GaSb/GaAs heterostructure grown on GaSb(001) | ML-HSE06 + spin-orbit coupling (remark: this method failed a lab check) | valence band discontinuity ΔE$_v$ (positive if higher in GaSb) 0.22 eV
Cd$_x$Mg$_{1-x}$Se (x = 0.0625)/InP heterostructure grown on InP(001) | ML-HSE06 + spin-orbit coupling (remark: this method failed a lab check) | valence band discontinuity ΔE$_v$ (positive if higher in Cd$_{0.0625}$Mg$_{0.9375}$Se) -1.23 eV
In0.0625Al0.875Ga0.0625Sb/Al0.75Ga0.25Sb on InP(001) | ML-HSE06 + spin-orbit coupling (remark: this method failed a lab check) | valence band discontinuity ΔE$_v$ (positive if higher in In$_{0.0625}$Al$_{0.875}$Ga$_{0.0625}$Sb) -0.03 eV
In$_x$Al$_{1-x}$As (x = 0.1875)/Hg$_{0.4375}$Zn$_{0.5}$Mg$_{0.0625}$S$_{0.875}$Te$_{0.125}$ heterostructure grown on InP(001) | ML-HSE06 + spin-orbit coupling (remark: this method failed a lab check) | valence band discontinuity ΔE$_v$ (positive if higher in In$_{0.1875}$Al$_{0.8125}$As) 0.35 eV
Ge/In$_{0.125}$Ga$_{0.875}$As$_{0.25}$P$_{0.75}$ heterostructure grown on Ge$_{0.9}$Sn$_{0.1}$(001) | ML-HSE06 + spin-orbit coupling (remark: this method failed a lab check) | valence band discontinuity ΔE$_v$ (positive if higher in Ge) 0.67 eV
In$_{0.25}$Ga$_{0.75}$As$_{0.25}$Sb$_{0.75}$/InAs heterostructure grown on AlSb(001) | ML-HSE06 + spin-orbit coupling (remark: this method failed a lab check) | valence band discontinuity ΔE$_v$ (positive if higher in In$_{0.25}$Ga$_{0.75}$As$_{0.25}$Sb$_{0.75}$) 0.47 eV
CdS/In$_{0.5}$Al$_{0.4375}$Ga$_{0.0625}$As$_{0.875}$Sb$_{0.125}$ heterostructure grown on Si(001) | ML-HSE06 + spin-orbit coupling (remark: this method failed a lab check) | valence band discontinuity ΔE$_v$ (positive if higher in CdS) -1.55 eV
InP/In$_{0.1875}$Al$_{0.0625}$Ga$_{0.75}$As$_{0.5}$Sb$_{0.5}$ heterostructure grown on InP(001) | ML-HSE06 + spin-orbit coupling (remark: this method failed a lab check) | valence band discontinuity ΔE$_v$ (positive if higher in InP) -0.86 eV
In$_x$Ga$_{1-x}$Sb (x = 0.25)/Al$_x$Ga$_{1-x}$Sb (x = 0.9375) heterostructure grown on InAs(001) | ML-HSE06 + spin-orbit coupling (remark: this method failed a lab check) | valence band discontinuity ΔE$_v$ (positive if higher in In$_{0.25}$Ga$_{0.75}$Sb) 0.51 eV
In0.25Al0.0625Ga0.6875As0.5P0.5/In0.25Al0.75As on InP(001) | ML-HSE06 + spin-orbit coupling (remark: this method failed a lab check) | valence band discontinuity ΔE$_v$ (positive if higher in In$_{0.25}$Al$_{0.0625}$Ga$_{0.6875}$As$_{0.5}$P$_{0.5}$) 0.28 eV
In0.125Al0.125Ga0.75Sb/AlAs0.1875Sb0.8125 on GaAs(001) | ML-HSE06 + spin-orbit coupling (remark: this method failed a lab check) | valence band discontinuity ΔE$_v$ (positive if higher in In$_{0.125}$Al$_{0.125}$Ga$_{0.75}$Sb) 0.63 eV
Si$_{1-x}$Ge$_x$ (x = 0.5)/Si$_{1-x}$Sn$_x$ (x = 0.0625) heterostructure grown on Si$_{0.75}$Ge$_{0.25}$(001) | ML-HSE06 + spin-orbit coupling (remark: this method failed a lab check) | valence band discontinuity ΔE$_v$ (positive if higher in Si$_{0.5}$Ge$_{0.5}$) 0.26 eV